Surrogate-model predictions

ML-predicted HSE06 gives a Br_O substitution paired with a Zn_Si substitution in α-quartz SiO2 (remark: shallow levels aren't counted) a thermodynamic -1/-3 level above the valence band of 7.52 eV.
ML-estimated HSE06 predicts that Al occupying one Zr site with the Ca_Si substitutional defect as its nearest neighbour in zircon-type ZrSiO4 (remark: shallow levels aren't counted) has a E(-2/-3) − E_VBM of 2.66 eV.
surrogate HSE06 gives the S_P-Cu_i pair in zinc-blende GaP (F-43m) (remark: shallow levels aren't counted) a +2/0 ionization level above the VBM of 1.39 eV.
ML-estimated HSE06 gives Ta on Hf's site next to Te on O's site in o-HfO2 (Pca21) (remark: shallow levels aren't counted) a transition level above valence band (-2/-3) of 5.25 eV.
surrogate HSE06 predicts that a complex of As replacing a Ga atom and a vacancy on the Ga site in hexagonal GaN (remark: shallow levels aren't counted) has a ε(0/-1) − E_V of 1.62 eV.
ML-estimated HSE06 predicts that a single Mg atom replacing Hf and Ca occupying one Zr site on neighbouring sites in HfZrO4 (Pc) (an ordered alloy) (remark: shallow levels aren't counted) has a thermodynamic charge transition level (0/-1) from the valence band of 1.29 eV.
ML-predicted HSE06 predicts that the first-neighbour pair formed by the Be-on-In substitution and Hf substituting for In in bixbyite In2O3 (Ia-3) (remark: shallow levels aren't counted) has a +1/0 ionization level above the VBM of 0.82 eV.
ML-HSE06 predicts that C on O's site next to Ta on Sn's site in rutile SnO2 (P42/mnm) (remark: shallow levels aren't counted) has a position of the +3/0 level above the VBM of 2.14 eV.